Estimated by a model fitted to DFT

AlInAs2(001) [zincblende (100)] with a Na(100) overlayer; ML-predicted r2SCAN+rVV10 (remark: this method failed a lab check: work of separation); interfacial work of separation: 1.09 J m-2
GaP(100) with an Ir2Si(010) overlayer; ML-predicted r2SCAN+rVV10 (remark: this method failed a lab check: work of separation); interfacial work of separation: 2.93 J m-2